Approximate values from a learned model for known or invented materials (not calculations).

Ca₅As₃O₁₂F (P1̄) / ML-DFT-r2SCAN / formation energy -2.67 eV atom⁻¹